Machine-learning estimates, not calculations

crystal & theory & work of separation [J/m²] \\
\hline
PbFCl-type CaHBr (001) grown on tetragonal Sr$_{3}$Ti$_{2}$O$_{7}$ (001) & surrogate r2SCAN+rVV10 & 0.38 \\
tetragonal YSi$_{2}$ (001) grown on orthorhombic V$_{3}$B$_{4}$ (001) & surrogate r2SCAN+rVV10 & 3.96 \\